Machine-learning estimates, not calculations

HfZrO4 (Pc), complex of substitutional B on the Zr sublattice and an In atom occupying a Hf site, an ordered alloy by ML-estimated HSE06 -> complex binding energy for total charge -2 0.17 eV
SrTiO3, Ta_int^+3, tetragonal by surrogate r2SCAN -> hopping barrier for long-range diffusion 2.5 eV
β-Si3N4, Ca_Si-Mn_i pair by ML-estimated HSE06 (remark: shallow levels aren't counted) -> transition level for +1/0 relative to the VBM 1.51 eV
3C-SiC (F-43m), complex of S in place of one C atom and interstitial Cr by ML-HSE06 -> complex binding energy for total charge +1 0.27 eV
β-Ga2O3, O vacancy paired with a Ga interstitial by ML-predicted HSE06 (remark: shallow levels aren't counted) -> transition level above valence band (+3/+1) 3.56 eV
monoclinic ZrO2, Fe(Zr) diffusing via V(Zr), q = 0 by surrogate r2SCAN -> energy barrier for diffusion (excluding formation) 3.08 eV
TiO2 (I41/amd), F_O–V_O complex with charge +3, anatase by surrogate r2SCAN -> activation energy for migration 1.35 eV
bixbyite Y2O3, nearest-neighbor pair of substitutional Sn on the Y sublattice and a B_Y substitution by ML-predicted HSE06 (remark: shallow levels aren't counted) -> +2/+1 ionization level above the VBM 0.82 eV
HfO2 (Pca21), As on the O sublattice paired with W substituting for Hf at nearest-neighbour distance by ML-predicted HSE06 -> complex binding energy for total charge 0 1.3 eV
silicon, Co_i-Cr_i pair by ML-HSE06 (remark: shallow levels aren't counted) -> E(+2/+1) − E_VBM 0.43 eV
quartz-type GeO2, Ti replacing a Ge atom paired with an extra, interstitial Mn atom by ML-predicted HSE06 -> pair binding energy for a Fermi level at the host's own trapped hole's level 0.02 eV
TaN (P-6m2), Lu migration by the vacancy mechanism, WC-type, on Ta's site, paired with a vacancy of Ta by estimated r2SCAN -> rate-limiting migration barrier 4.18 eV
diamond, single As atom replacing C and the Mn interstitial on neighbouring sites by ML-predicted HSE06 -> binding energy (positive if they attract) (between neutral defects) 2.45 eV
SiO2 (P3221), Hf migration by the interstitial mechanism, α-quartz, charge 0 by estimated r2SCAN -> hopping barrier for long-range diffusion 1.21 eV
wurtzite AlN, Mn_Al substitutional defect immediately neighbouring interstitial Li by estimated HSE06 -> E_B (neutral) 4.21 eV
diamond-cubic Ge (Fd-3m, no. 227), vanadium in an interstitial position neighboring a substitutional zinc dopant by estimated HSE06 hybrid DFT -> pairing energy (neutral pair from neutral constituents, energy cost of separating the pair) 2.35 eV
wurtzite GaN (P63mc), complex of Ti replacing a Ga atom and a Be interstitial by ML-estimated HSE06 (remark: shallow levels aren't counted) -> depth of the +3/+2 level below the CBM 1.55 eV
Al2O3, Co(i) in charge state +2, θ-phase by ML-estimated r2SCAN -> migration energy 0.47 eV
ZnO, In_Zn + V_Zn complex with charge -1, wurtzite by estimated r2SCAN -> diffusion barrier 1.2 eV
InGaZnO4 (P2/m), As_Ga-B_Zn pair, an ordered alloy by estimated HSE06 (remark: shallow levels aren't counted) -> energy of the +3/+1 transition below the conduction band bottom 0.66 eV
ZnTe (F-43m), migration of interstitial Ta, zinc-blende, charge +2 by ML-estimated r2SCAN -> migration enthalpy 1.49 eV
2H-MoS2 (P63/mmc), W at a Mo site beside a W_Mo substitution by ML-estimated HSE06 -> binding energy evaluated at the valence band's top -0.17 eV
sinoite (Si2N2O), C on N's site next to Ti on Si's site by surrogate HSE06 (remark: shallow levels aren't counted) -> thermodynamic charge transition level (0/-1) from the valence band 2.36 eV
zinc-blende GaAs, P_Ga-Li_i pair by estimated HSE06 (remark: shallow levels aren't counted) -> +1/-1 charge-state transition energy above the VBM 1.32 eV